Surrogate-model predictions

We ran estimated r2SCAN+rVV10 on Ag(001) on top of wolframite-type InTaO<sub>4</sub>(−111) (remark: this method failed a lab check: a work of adhesion's change between two substrates) and found that its work of separation is 0.8 J/m2.
We ran estimated r2SCAN+rVV10 on Pt3Sn(111) on Mo2N(101) (anti-anatase structure) (remark: this method has passed no lab check, and failed one on pairs that react) and found that its work of separation is 3.1 J/m2.
When Cmcm YGe(010) on Pnma Sr2Sn(001) is calculated with estimated r2SCAN+rVV10 (remark: this method failed a lab check: work of separation), the work of separation is 1.1 J/m2.
When orthorhombic YSi(001) covered by orthorhombic TaNi<sub>3</sub>(010) is calculated with estimated r2SCAN+rVV10, the work of separation is 3.5 J/m2.
When Pmmn RuB2(001) on I4/mmm MoSi2(101) is calculated with estimated r2SCAN+rVV10, the work of separation is 3.7 J/m2.
We ran estimated r2SCAN+rVV10 on Pm-3m Ca3BiN(110) on P213 ZrOS(110) and found that its work of separation is 1.4 J/m2.
We ran estimated r2SCAN+rVV10 on hexagonal ZnS(10-10) covered by tetragonal YSi<sub>2</sub>(001) (remark: this method failed a lab check: work of separation) and found that its work of separation is 0.8 J/m2.
We ran estimated r2SCAN+rVV10 on cubic BeTe(110) covered by cubic LiAlSi(110) and found that its work of separation is 1.4 J/m2.
When hexagonal NbAu<sub>2</sub>(10-11) covered by orthorhombic ZrGe(010) is calculated with estimated r2SCAN+rVV10, the work of separation is 3 J/m2.
When orthorhombic KO(111) covered by orthorhombic IrSi(101) is calculated with estimated r2SCAN+rVV10 (remark: this method failed a lab check: work of separation), the work of separation is 0.7 J/m2.
When tetragonal LiOH(001) covered by monoclinic TaAs<sub>2</sub>(10-1) is calculated with estimated r2SCAN+rVV10 (remark: this method failed a lab check: work of separation), the work of separation is 0.3 J/m2.
When hexagonal Ti<sub>2</sub>AlC(0001) covered by cubic Mo<sub>3</sub>Ga(111) is calculated with estimated r2SCAN+rVV10, the work of separation is 4.2 J/m2.
We ran estimated r2SCAN+rVV10 on Pm-3m NdCd(100) on P-3m1 Ag2BaS2(0001) (remark: this method failed a lab check: work of separation) and found that its work of separation is 2 J/m2.
We ran estimated r2SCAN+rVV10 on tetragonal PbTiO<sub>3</sub>(100) covered by orthorhombic SrNbO<sub>3</sub>(101) (remark: this method failed a lab check: work of separation) and found that its work of separation is 3.1 J/m2.
We ran estimated r2SCAN+rVV10 on orthorhombic Ru<sub>2</sub>Si(010) covered by orthorhombic NiSb<sub>2</sub>(010) and found that its work of separation is 2.2 J/m2.
When R-3m CuCrO2(1-102) on I-4 ZnIn2Se4(100) is calculated with estimated r2SCAN+rVV10, the work of separation is 0.5 J/m2.
We ran estimated r2SCAN+rVV10 on cubic YPt<sub>3</sub>(111) covered by cubic Pb(100) and found that its work of separation is 2.2 J/m2.
We ran estimated r2SCAN+rVV10 on V(110) on top of litharge-type SnO(001) (remark: this method failed a lab check: a work of adhesion's change between two substrates) and found that its work of separation is 1.6 J/m2.
We ran estimated r2SCAN+rVV10 on cubic LaNi<sub>2</sub>(100) covered by hexagonal Ho(10-10) and found that its work of separation is 2.7 J/m2.
We ran estimated r2SCAN+rVV10 on Au(001) on Li3PO4(110) (lithiophosphate structure) (remark: this method failed a lab check: a work of adhesion's change between two substrates) and found that its work of separation is 0.5 J/m2.
We ran estimated r2SCAN+rVV10 on F-43m ZnS(111)A on R-3m TlSbTe2(0001) and found that its work of separation is 0.3 J/m2.
When cubic RbF(100) covered by tetragonal Pr<sub>2</sub>O<sub>2</sub>Te(103) is calculated with estimated r2SCAN+rVV10, the work of separation is 0.5 J/m2.
We ran estimated r2SCAN+rVV10 on cubic TaRuSb(110) covered by tetragonal TiAl<sub>3</sub>(101) (remark: this method failed a lab check: work of separation) and found that its work of separation is 3 J/m2.
We ran estimated r2SCAN+rVV10 on Sr(111) on top of Si-terminated W5Si3-type W<sub>5</sub>Si<sub>3</sub>(110) (remark: this method has passed no lab check, and failed one on pairs that react) and found that its work of separation is 1.8 J/m2.
When Pnma LaYO3(001) on P-4m2 AlInAs2(112) [zincblende (110)] is calculated with estimated r2SCAN+rVV10, the work of separation is 1.5 J/m2.
When hexagonal Ni<sub>3</sub>N(0001) covered by tetragonal Pt<sub>2</sub>Si(101) is calculated with estimated r2SCAN+rVV10, the work of separation is 3.6 J/m2.
We ran estimated r2SCAN+rVV10 on cubic ScF<sub>3</sub>(110) covered by rhombohedral Pd<sub>20</sub>Te<sub>7</sub>(01-12) (remark: this method failed a lab check: work of separation) and found that its work of separation is 0.3 J/m2.
When I4/mmm Mn3Ga(001) on I4/mmm NbGa3(101) is calculated with estimated r2SCAN+rVV10, the work of separation is 3.3 J/m2.
We ran estimated r2SCAN+rVV10 on tetragonal AlInP<sub>2</sub>(100) [zincblende (110)] covered by cubic BP(110) and found that its work of separation is 1.6 J/m2.
We ran estimated r2SCAN+rVV10 on La(001) on top of baryte-type BaSO<sub>4</sub>(100) (remark: this method failed a lab check: a work of adhesion's change between two substrates) and found that its work of separation is 0.9 J/m2.
When hexagonal KSnAs(10-10) covered by cubic PbS(100) is calculated with estimated r2SCAN+rVV10, the work of separation is 0.6 J/m2.
We ran estimated r2SCAN+rVV10 on orthorhombic GeAsSe(001) covered by tetragonal Ta<sub>2</sub>Se(001) (remark: this method failed a lab check: work of separation) and found that its work of separation is 0.3 J/m2.